In place of calculations or measurements, all entries below give a machine-learned model's estimate of what the named method would yield. Some random noise has been added.

Based on ML-estimated r²SCAN, the film-substrate work of separation (including relaxation, with the impurity remaining on the surface where it is more stable) for the Au (111)/AlF3 (01-12) boundary decorated with 1.0e15 B atoms per square centimetre (remark: not checked against measurements) is estimated at about 0.2 J/m2.
The entry for the Ag-Co pair (Ag_i–Co_Ge) in zinc-blende GeSi (long-range-ordered alloy) records the ML-estimated HSE binding energy (positive if they attract) (between neutral defects) as 1.6 eV.
This section concerns substitutional Ni on the Mo site with Si occupying one Se site as its nearest neighbour in 1L-MoSe2 (remark: all defects neutral), whose defect-pair binding energy in ML-estimated HSE is 2.1 eV.
Based on ML-estimated HSE, the binding energy (positive if they attract) (between neutral defects) for a tin atom occupying a germanium lattice site adjacent to interstitial aluminum (Sn_Ge–Al_i) in α-quartz germania is estimated at about 2.6 eV.
As for a single As atom replacing Si at the boundary between Si (110) and a film of Pt2Si (ThH2 type) (remark: an idealized interface), the segregation energy (final minus initial energy as the dopant leaves the semiconductor interior for the best interface site) with ML-estimated r²SCAN comes out at about -0.9 eV.
The E_bind (neutral pair from neutral constituents, > 0 is attractive) that ML-estimated HSE assigns to a Ta-on-B substitution neighboring a vanadium interstitial in boron nitride (F-43m) is 1.9 eV.
For a substitutional Nb atom neighboring Cr in an interstitial position in elemental silicon, ML-estimated HSE gives the binding energy of the complex (energy cost of separating the pair) for neutral defects as 1.86 eV.
Our ML-estimated r²SCAN estimate of the dopant segregation energy for the H_i defect at the interface of Ti3Pt5 (relaxed from COD 1522192) on Si (111) (remark: an idealized interface) is about -1.23 eV.
We report the ML-estimated HSE binding energy (positive if they attract) (between neutral defects) for the Nb_Al–W_Al pair in theta-alumina as 1.26 eV.
For the Nb (110)/BaO-terminated BaTiO3 (001) interface after the addition of H at a coverage of 0.58 ML (remark: not checked against measurements), the ML-estimated r²SCAN relaxed adhesion energy (work per area to split the interface, minimized over which surface keeps the impurity) is about 0.3 J/m2.
For the binding energy (positive if they attract) (between neutral defects) for Ni replacing In next to vanadium replacing In in CuAu-I ordered GaInAs2 (alloy with ordered site occupancy), the ML-estimated HSE value is 0.2 eV.
Question: For the C interstitial bound to the vacancy-dopant cluster Ga2V in diamond-cubic Ge (Fd-3m) (remark: all defects neutral), what is the incremental interstitial binding energy in ML-estimated HSE? Answer: about 5.0 eV.
According to ML-estimated r²SCAN, the work of separation for an interface holding 10.3 atoms/nm² of Cl between Na (110) and polar orthorhombic hafnia-structured ZrO2 (210) (remark: not checked against measurements) equals 1.2 J/m2.
Our ML-estimated r²SCAN+rVV10 estimate of the relaxed work of separation (cost per unit area of detaching the film, with the impurity on the more favourable face) for Ir (001) on Pd2Si (0001) with 1/3 ML of Cl between them (remark: this method has passed no lab check, and failed one on pairs that react) is 1.6 J/m2.
In the case of interstitial F next to interstitial Pd in diamond-cubic Ge (Fd-3m), the pair binding energy for neutral defects (isolated defects minus complex) from ML-estimated HSE is about 0.90 eV.
